Surrogate-model predictions

- diamond cubic Si [Fd-3m], vacant Si site in the first coordination shell of Sr occupying one Si site: ML-estimated HSE06 association energy for Sr_Si(+1) + v_Si(0) → Sr_Si–v_Si(+1) 3.87 eV
- 4H-SiC [P63mc], N_C-Sn_C complex: estimated HSE06 defect-pair binding energy for N_C(+1) + Sn_C(0) → N_C–Sn_C(+1) 0.27 eV